Estimates, from a fitted model

Columns: ML-estimated highest optical phonon frequency [cm⁻¹]; ML-estimated thermal conductivity [W/(m K)]; ML-estimated bulk modulus B [GPa]; ML-estimated average atomic volume [Å^3]; ML-estimated Debye temperature [K]
KP3 is 605 2.6 14.5 26.6 234
calcium aluminum oxide (Ca5Al2O8) is 770 4.1 115 12.94 589
Cs4CdSb2 is 211 0.57 12.0 50.5 103
K2ZrSiO5 is 1011 2.4 78 14.79 465
strontium magnesium titanium oxide (Sr2MgTi2O7) is 765 2.4 153 12.00 556
gallium holmium nickel oxide (Ga5HoNiO10) (space group P21/c) is 771 3.2 198 10.70 524
Rb2SiBr2F12 is 676 0.72 17.6 16.34 201
Cu0.9Ni0.1Pt7 is 206 58 268 14.65 260
NaLa(TeO4)2 is 788 2.2 88 13.77 354
calcium iridium platinum oxide (CaIr0.33Pt0.67O3) is 672 4.4 160 11.40 374
Li6Ni2CS4O19 is 1509 2.5 56 11.00 504
Na9S3N (space group Pm-3m) is 367 2.3 32.0 20.7 363
AuPBr6 (space group Pnma) is 406 0.62 10.0 32.0 108
Na2Co(SO4)2 is 1187 2.4 50.0 12.11 438
BaNaGdSi3O9 is 1070 1.6 85 13.94 431
Hf0.94Zr0.06SiO4 is 1021 11 247 10.79 621
SrNi2Se2O (space group Pmmn) is 515 2.1 58 18.76 240
Rb2ReH9 is 2013 1.6 14.6 13.66 204
rubidium potassium lutetium fluoride (Rb2KLuF6) is 459 1.6 35.5 19.39 257
strontium cobalt oxide (SrCo2O4) is 691 5.1 126 11.84 418
CaNd2O4 is 578 2.2 113 15.04 401
Yb2FeSe3S (space group Fd-3m) is 287 1.5 63 24.3 214
LiBrF6 is 633 1.2 16.5 13.42 255
LiTl3(RuO3)2 is 711 1.6 54 15.32 215